Estimates from a network trained on simulations for materials that may not exist (not simulated directly):

tetragonal CaZrPd6 in P4/mmm, #123 by ML-r2SCAN → unscreened Drude plasma energy 4.06 eV
monoclinic Nb3W4Mo4 in C2/m, #12 by ML-r2SCAN → unscreened Drude plasma energy 6.83 eV
Zn2Ga9Cu10Si3 in R-3m by ML-r2SCAN → unscreened Drude plasma energy 6.36 eV
orthorhombic MnAu5Al2 in Pbam, #55 by ML-r2SCAN → unscreened Drude plasma energy 5.06 eV
monoclinic TaRh5Ga4 in P2_1/c, #14 by ML-r2SCAN → unscreened Drude plasma energy 4.18 eV
tetragonal Hf2UNi5SnTe in P4/mmm, #123 by ML-r2SCAN → unscreened Drude plasma energy 2.88 eV
tetragonal Sc2MnIr in P4/mmm, #123 by ML-r2SCAN → unscreened Drude plasma energy 3.95 eV
hexagonal La2C in P6_3/mmc, #194 by ML-r2SCAN → unscreened Drude plasma energy 3.11 eV
trigonal HfFeCo5As3 in P-3m1, #164 by ML-r2SCAN → unscreened Drude plasma energy 2.53 eV
tetragonal SrMgAl6Ga4Fe6 in P4/mmm, #123 by ML-r2SCAN → unscreened Drude plasma energy 2.84 eV
hexagonal Ba3HfSb5 in P6_3/mcm, #193 by ML-r2SCAN+rVV10 → unscreened Drude plasma energy 2.80 eV
ThZrGa8Ru2 in R-3 by ML-r2SCAN → unscreened Drude plasma energy 2.91 eV
tetragonal La3B2Pd16Au3 in I4mm, #107 by ML-r2SCAN → unscreened Drude plasma energy 3.17 eV
monoclinic Ni4CuIn in C2/m, #12 by ML-r2SCAN → unscreened Drude plasma energy 5.05 eV
rhombohedral YNiAl2Ga4 in R-3m, #166 by ML-r2SCAN → unscreened Drude plasma energy 4.81 eV
antiperovskite Sm3TlC by ML-r2SCAN → unscreened Drude plasma energy 1.36 eV
cubic LaFr3Rh4O12 in Im-3, #204 by ML-r2SCAN+U → unscreened Drude plasma energy 1.45 eV
trigonal PdAg4Au7 in P3m1, #156 by ML-r2SCAN → unscreened Drude plasma energy 7.15 eV
rhombohedral Bi2AlTe4 in R-3m, #166 by ML-r2SCAN+rVV10 → unscreened Drude plasma energy 2.81 eV
trigonal Sr3La4In3Ag4 in P3m1, #156 by ML-r2SCAN → unscreened Drude plasma energy 1.69 eV
orthorhombic ScCdRu in Imma, #74 by ML-r2SCAN → unscreened Drude plasma energy 4.21 eV
monoclinic Sr2Yb2HfTl6Au7 in Cm, #8 by ML-r2SCAN → unscreened Drude plasma energy 2.84 eV
cubic Ru3Sb7 in Im-3m, #229 by ML-r2SCAN → unscreened Drude plasma energy 1.95 eV
orthorhombic TaTi6Ge3Au3N2 in Pmm2, #25 by ML-r2SCAN → unscreened Drude plasma energy 2.33 eV
monoclinic Hf6Fe2Ni9Ag4Ir3 in P2_1/m, #11 by ML-r2SCAN → unscreened Drude plasma energy 2.58 eV
orthorhombic La3Co4SiW16 in Amm2, #38 by ML-r2SCAN → unscreened Drude plasma energy 2.46 eV
tetragonal Co2ZnIn5 in P4_2/m, #84 by ML-r2SCAN → unscreened Drude plasma energy 2.07 eV
hexagonal PdCu6Y in P-6m2, #187 by ML-r2SCAN → unscreened Drude plasma energy 4.90 eV
BaLaSi2Ni3 in P6/mmm by ML-r2SCAN → unscreened Drude plasma energy 4.17 eV
monoclinic Al3Ru2O2 in C2/m, #12 by ML-r2SCAN → unscreened Drude plasma energy 3.44 eV
cubic Ti6IrSb in Pm-3, #200 by ML-r2SCAN → unscreened Drude plasma energy 2.47 eV
hexagonal Pd9Au2Si in P6_3/m, #176 by ML-r2SCAN → unscreened Drude plasma energy 3.82 eV